ML-DFT-r2SCAN gives Li₂BeSnTe₄ (space group I-42m) (temperature: 300 K) a percentage share of four-phonon interactions in the scattering of heat-conducting phonons of 15.7.